Q: What does ML-r2SCAN+U give for Co₂Mn₃Pd(AsO₄)₆ in P1?
A: The electron effective mass m* is 2.24 m_0.

Q: What does ML-hybrid DFT (HSE06) give for Ta₃O₇F in Pmmn?
A: The formation enthalpy is -3.00 eV per atom.

Q: What does ML-r2SCAN with HSE06's shift give for amorphous silicon barium germanium oxide (Si₀.₄₇Ba₀.₄₁Ge₀.₁₂O₁.₅₉) (remark: a learned potential made the glass; this method failed a lab check)?
A: The estimated optical band gap E_g from the Tauc plot is 5.65 eV.

Q: What does ML-r2SCAN with hybrid band edges give for amorphous Nb0.7Ga0.3O2.2 on SiGe (remark: a learned potential made the glass; this method failed a lab check)?
A: The conduction-band offset ΔE_c (Nb₀.₇Ga₀.₃O₂.₂ minus SiGe) is 0.66 eV.

Task: estimate the ML-DFT (r2SCAN) result for Ba2Pt6SiP in R-3m.
Answer: formation enthalpy -0.89 eV per atom

Task: estimate the ML-DFT (r2SCAN) result for the (110) surface of Ba2ScNbO6 in Fm-3m (from the bulk band edges).
Answer: ionisation energy 6.29 eV

Task: estimate the ML-r2SCAN with hybrid band edges result for a Hf₀.₉Ba₀.₁O₁.₉/gallium nitride gate stack (remark: a learned potential made the glass; this method failed a lab check).
Answer: conduction-band offset ΔE_c (Hf₀.₉Ba₀.₁O₁.₉ minus GaN) 1.98 eV

Q: What does ML-hybrid DFT (HSE06) give for MgCu₂F₆ in P2₁/m?
A: The estimated band gap E_g is 4.90 eV.

Q: What does ML-DFT (r2SCAN) give for Ba₇Sc₇F₃₄ in C2/m (remark: without LO-TO splitting)?
A: The maximum zone-center phonon frequency (no LO-TO splitting) is 532 cm⁻¹.

Task: estimate the ML-r2SCAN+rVV10 result for amorphous Cr50Ga34Ta16 oxide (remark: a learned potential made the glass).
Answer: energy of formation -2.31 eV per atom

Task: estimate the ML-r2SCAN with HSE06 band edges result for MgRh/InAlP₂(001) (remark: this method failed a lab check).
Answer: n-type Schottky barrier 1.08 eV

Q: What does ML-DFT (r2SCAN) give for MgIrLa₅ in I4/mcm?
A: The shear modulus μ is 14.4 GPa.

Q: What does ML-r2SCAN+rVV10 give for Mg4CaS5 in I4/mmm (remark: without LO-TO splitting)?
A: The maximum zone-center phonon frequency (no LO-TO splitting) is 366 cm⁻¹.

Task: estimate the ML-r2SCAN+rVV10 result for B₈H₁₂N₁₂ in P2₁/c.
Answer: electron effective mass m* 1.36 m_0

Q: What does ML-r2SCAN with hybrid band edges give for an AlDyO₃/tungsten disulfide monolayer gate stack (remark: a learned potential made the glass; this method failed a lab check; 4f levels left out)?
A: The conduction-band offset ΔE_c (AlDyO₃ minus WS₂) is 2.74 eV.

Task: estimate the ML-r2SCAN+U+rVV10 result for CaCo₄(RuO₃)₄Cl₂ in C2/c.
Answer: shear modulus μ 38.5 GPa

Task: estimate the ML-r2SCAN+rVV10 result for ordered K₂.₅Li₀.₅Bi in P6₃/mmc.
Answer: bulk modulus K 12.8 GPa

Q: What does ML-DFT (r2SCAN) give for NbMo₂Pt₂ in P4/mmm?
A: The bulk modulus K is 262 GPa.

Q: What does ML-r2SCAN+rVV10 give for C₂H₁₀As₂N₂O₄ in C2/c?
A: The valence-band hole effective mass is 2.62 m_0.

Q: What does ML-r2SCAN with HSE06's shift give for amorphous Al59Ta23Si18 oxynitride with 38% N (remark: a learned potential made the glass; this method failed a lab check)?
A: The estimated optical band gap E_g from the Tauc plot is 3.94 eV.

Q: What does ML-DFT (r2SCAN) give for LaZn on ZnS(001)?
A: The areal energy density of the interface is -2.05 J/m².

Q: What does ML-DFT (r2SCAN) give for ZrB12H12 in C2/c?
A: The electron effective mass m* is 2.08 m_0.

Task: estimate the ML-r2SCAN+rVV10 with HSE06 band edges result for tetragonal silver gallium selenide (110) covered by cubic zinc sulfide (110).
Answer: VBO (ZnS − AgGaSe₂) -0.82 eV

Q: What does ML-RPBE give for the (201) surface plane of Zr₂Pt₂In in P4/mbm?
A: The DFT-RPBE adsorption energy E_ads of H is -0.48 eV.